Values estimated by a neural network for possibly hypothetical materials

Compound  Symmetry  Case  Theory  Remark  Result
Pb₃PtS₄  No. 84  -  ML-r2SCAN meta-GGA  -  hole mass 0.65 m_e
W2Pd3Pt4  C2/m  -  ML-r2SCAN meta-GGA  -  shear modulus 115 GPa
Ba2SrAs4  Fdd2  Se on As's site  ML-HSE06 hybrid DFT  further charges may be stable  transition level above valence band (0/-1) 0.78 eV
SnP3 on AlGaN2(000-1)  -  -  ML-r²SCAN with HSE06 band edges  this method failed a lab check  electron barrier 1.24 eV
amorphous Al39Mg31Sr30 oxide  -  -  an ML model of a learned potential  -  density 3.46 g/cm³
monolayer ZrNCl on TaC(100)  -  -  ML-r²SCAN+rVV10 with HSE06 band edges  this method failed a lab check  electron barrier 0.03 eV
a-Nb₂O₅–La₂O₃ (83 mol% Nb₂O₅, 17 mol% La₂O₃)  -  -  ML-r²SCAN with HSE06's shift  a learned potential made the glass; this method failed a lab check  predicted Tauc gap 4.26 eV
Mg3Al6CdIn2S16  R-3m  -  ML-r2SCAN meta-GGA  -  hole mass 2.28 m_e
BaSi₃ in contact with a-ZrO₂, with 7 O/nm² at the interface  -  -  ML-r2SCAN meta-GGA  a learned potential made the glass  unrelaxed work of separation 2.81 J/m²
Y₂RhAuBr₁₂  No. 2  -  ML-r²SCAN+rVV10  -  electron effective mass 3.1 m_e
monolayer Sb2Te3 on CoSi2(110)  -  -  ML-r²SCAN+rVV10 with HSE06 band edges  this method failed a lab check  electron barrier -0.12 eV
magnesium molybdate  No. 13  H in an interstitial position  ML-DD-RSH-CAM  further charges may be stable  transition level above valence band (+1/0) 3.71 eV
Ba₆HfTi₂Ga₄Si₈Rh₁₂  No. 123  -  ML-r2SCAN meta-GGA  -  plasma frequency 2.48 eV
Rh(Se) alloy at 800 K  -  -  ML-r2SCAN meta-GGA  -  free energy of segregation to grain boundaries -1.08 eV
AgSb(PO4)2  C2/m  -  ML-r2SCAN meta-GGA  -  hole mass 6.8 m_e
tetragonal Nb₄O₅(100) deposited on cubic Si(110), coincidence cell 3  -  -  ML-r²SCAN+rVV10  this method failed a lab check  work of separation 3.07 J/m²
K₄Zn₂GeSi  No. 38  pair of Si_Ge and Ge_Si antisite defects, charge: 0  ML-r2SCAN meta-GGA  -  energy to exchange two nearby atoms 0.03 eV
Li6CdF8  Fm-3m  Cd on Li's site  ML-r²SCAN with HSE06 band edges  further charges may be stable  transition level above valence band (0/-1) 6.52 eV
HoMg₄AgSe₅S  No. 215  -  an ML model of an optimally tuned hybrid with spin-orbit coupling  4f levels left out  predicted band gap 3.73 eV
face-centered cubic Au(111) on tetragonal LaCuOSe(100)  -  -  ML-r²SCAN+rVV10 with HSE06 band edges  this method failed a lab check  electron barrier 2.00 eV
ScZrRh  No. 129  -  ML-r2SCAN meta-GGA  -  plasma frequency 3.87 eV
(111) Ba₂Y₂S₅ surface  No. 139  from the bulk band edges  ML-r2SCAN meta-GGA  -  ionization potential 4.79 eV
Al₄BaS₇  No. 31  -  ML-HSE06 hybrid DFT  -  predicted band gap 4.27 eV
YSb₃Te₆  No. 25  -  ML-r²SCAN and r²SCAN+rVV10  -  static dielectric constant 66